compound, symmetry, method, predicted band gap [eV]
tetragonal Cs5Te3, #87, ML-r2SCAN+rVV10, 0.78
tetragonal HfTe2Bi, #123, ML-r2SCAN, 0.00
tetragonal Sr2Pd4ZnGa3, #115, ML-r2SCAN, 0.00
HfZr3ZnSi3Sn2, Pmmn, ML-r2SCAN, 0.00